Machine-learning estimates, not calculations

At the surrogate r2SCAN+rVV10 level, a Ti(0001) [P6_3/mmc]/Sc2C(10-10) [P-3m1] junction shows a work of separation per unit area of 2.82 J m-2.
According to surrogate r2SCAN+rVV10, a NiWO4(120) [P2/c]/MgNb2O6(100) [Pbcn] junction has a work of separation per unit area of 1.57 J m-2.
At the surrogate r2SCAN+rVV10 level, a RbLuO2(10-14) [R-3m]/TeO2(110) [P4_12_12] junction shows a work of separation per unit area of 1.31 J m-2.
At the surrogate r2SCAN+rVV10 level, a CoAl(110) coating on Si2N2O(110) (sinoite type) (remark: this method failed its lab check) shows an interface separation energy of 1.91 J m-2.
According to surrogate r2SCAN+rVV10, a TlAgTe(001) [Pnma]/Na3P(0001) [P6_3/mmc] junction has a work of separation per unit area of 0.96 J m-2.
At the surrogate r2SCAN+rVV10 level, a RuB2(100) [Pmmn]/Ar(111) [Fm-3m] junction (remark: this method failed a lab check: work of separation) shows a work of separation per unit area of 0.21 J m-2.
At the surrogate r2SCAN+rVV10 level, a Na(110) coating on Y2SiO5(001) (X2 oxyorthosilicate type) (remark: this method failed a lab check: a work of adhesion's change between two substrates) shows an interface separation energy of 0.72 J m-2.
According to surrogate r2SCAN+rVV10, a Ca(100) [Fm-3m]/NdCd(110) [Pm-3m] junction has a work of separation per unit area of 1.27 J m-2.
At the surrogate r2SCAN+rVV10 level, a PbTiO3(110) [Pm-3m]/Sm2O2Te(103) [I4/mmm] junction shows a work of separation per unit area of 1.38 J m-2.
According to surrogate r2SCAN+rVV10, a Ru(0001) [P6_3/mmc]/YPtSb(110) [F-43m] junction (remark: this method failed a lab check: work of separation) has a work of separation per unit area of 3.03 J m-2.
According to surrogate r2SCAN+rVV10, V(110) on Ta-ended TaN(10−12) (tungsten carbide structure) (remark: this method has passed no lab check, and failed one on pairs that react) has an interface separation energy of 4.3 J m-2.
According to surrogate r2SCAN+rVV10, a Sr4P2O(001) [I4/mmm]/ZnSiO3(110) [C2/c] junction has a work of separation per unit area of 1.51 J m-2.
According to surrogate r2SCAN+rVV10, a ZrTe2(0001) [P-3m1]/CoSi(111) [P2_13] junction has a work of separation per unit area of 1.28 J m-2.
At the surrogate r2SCAN+rVV10 level, a La2O2Se(01-11) [P-3m1]/ZnSe(110) [F-43m] junction shows a work of separation per unit area of 0.55 J m-2.
At the surrogate r2SCAN+rVV10 level, an InAs(110) [F-43m]/Sc2Te3(001) [Fddd] junction shows a work of separation per unit area of 0.96 J m-2.
According to surrogate r2SCAN+rVV10, an YRh2(111) [Fd-3m]/Sm(0001) [P6_3/mmc] junction has a work of separation per unit area of 2.97 J m-2.
At the surrogate r2SCAN+rVV10 level, a K2PtCl4(001) [P4/mmm]/CaMoO4(101) [I4_1/a] junction shows a work of separation per unit area of 0.48 J m-2.
According to surrogate r2SCAN+rVV10, a BaZnOS(010) [Cmcm]/BaMg2Bi2(10-11) [P-3m1] junction has a work of separation per unit area of 0.43 J m-2.
At the surrogate r2SCAN+rVV10 level, a ThCl4(101) [I4_1/amd]/PtS(101) [P4_2/mmc] junction shows a work of separation per unit area of 0.61 J m-2.
At the surrogate r2SCAN+rVV10 level, a ScSi(001) [Cmcm]/Ni3N(11-21) [P6_322] junction shows a work of separation per unit area of 3.58 J m-2.
At the surrogate r2SCAN+rVV10 level, a TaSi2(10-10) [P6_422]/Mo(100) [Im-3m] junction shows a work of separation per unit area of 5.05 J m-2.
According to surrogate r2SCAN+rVV10, Fd-3m LiZn(110) on Pnnm CrB4(100) has a work of separation per unit area of 3.09 J m-2.
According to surrogate r2SCAN+rVV10, a HfB2(11-20) [P6/mmm]/TiO2(101) [P4_2/mnm] junction (remark: this method failed a lab check: work of separation) has a work of separation per unit area of 2.2 J m-2.
According to surrogate r2SCAN+rVV10, a SrRuO3(100) [Pnma]/HoMg(110) [Pm-3m] junction has a work of separation per unit area of 4.38 J m-2.
At the surrogate r2SCAN+rVV10 level, a TiW(110) [Fd-3m] [bcc (110)]/HgCdTe2(112) [P-4m2] [zincblende (110)] junction (remark: this method failed a lab check: work of separation) shows a work of separation per unit area of 2.25 J m-2.
At the surrogate r2SCAN+rVV10 level, a NbIr(100) [P4/mmm]/ZrTe5(021) [Cmcm] junction shows a work of separation per unit area of 2.61 J m-2.
At the surrogate r2SCAN+rVV10 level, P4/mmm FePt(001) on Im-3m Na(110) shows a work of separation per unit area of 1.75 J m-2.
At the surrogate r2SCAN+rVV10 level, a W(100) [Im-3m]/LaNi2(100) [Fd-3m] junction shows a work of separation per unit area of 4.07 J m-2.
At the surrogate r2SCAN+rVV10 level, a LaTaO4(100) [P2_1/c]/WS2(0001) [P6_3/mmc] junction shows a work of separation per unit area of 0.46 J m-2.
According to surrogate r2SCAN+rVV10, a Sr2TiO4(110) [I4/mmm]/LiO(0001) [P6_3/mmc] junction has a work of separation per unit area of 0.93 J m-2.
According to surrogate r2SCAN+rVV10, a SrCaGe(001) [Pnma]/MgGeN2(010) [Pna2_1] junction has a work of separation per unit area of 1.39 J m-2.
At the surrogate r2SCAN+rVV10 level, a Co(100) [Fm-3m]/ZrB2(10-11) [P6/mmm] junction shows a work of separation per unit area of 3.82 J m-2.